Values estimated by a neural network:

Task: estimate the ML-r2SCAN + spin-orbit coupling result for B<sub>15</sub>H<sub>12</sub>N<sub>4</sub>O (space group P-1).
Answer: conduction spin splitting 0.0 meV

Task: estimate the ML-r2SCAN + spin-orbit coupling result for Mg<sub>3</sub>ZrO<sub>5</sub> (space group P6<sub>3</sub>mc).
Answer: conduction spin splitting 0.0 meV

Q: What does ML-r2SCAN + spin-orbit coupling give for BaI<sub>2</sub>·2H<sub>2</sub>O (space group C2/c)?
A: The conduction spin splitting is 0.0 meV.

Task: estimate the ML-r2SCAN + spin-orbit coupling result for MgBeH4 (space group Pnma).
Answer: conduction spin splitting 0.0 meV

Q: What does ML-r2SCAN + spin-orbit coupling give for C18H30F2O2P2 (space group P-1)?
A: The conduction spin splitting is 0.0 meV.

Q: What does ML-r2SCAN + spin-orbit coupling give for Sr<sub>2</sub>LaAlS<sub>5</sub> (space group P-1)?
A: The conduction spin splitting is 0.0 meV.

Q: What does ML-r2SCAN + spin-orbit coupling give for RbKCrO<sub>4</sub> (space group P6<sub>3</sub>)?
A: The conduction spin splitting is 0.0 meV.

Q: What does ML-r2SCAN + spin-orbit coupling give for CsKSiO3 (space group Cmcm)?
A: The conduction spin splitting is 0.0 meV.

Q: What does ML-r2SCAN + spin-orbit coupling give for P12H11BrO4Se (space group P-1)?
A: The conduction spin splitting is 0.0 meV.

Task: estimate the ML-r2SCAN + spin-orbit coupling result for ordered CdTe<sub>0.5</sub>S<sub>0.5</sub> (space group Pnma).
Answer: conduction spin splitting 0.0 meV

Q: What does ML-r2SCAN + spin-orbit coupling give for CaMg<sub>3</sub>(CO<sub>3</sub>)<sub>4</sub> (space group R32)?
A: The conduction spin splitting is 0.0 meV.

Q: What does ML-r2SCAN + spin-orbit coupling give for Bi5As3Au2Cl30 (space group Pmma)?
A: The conduction spin splitting is 0.0 meV.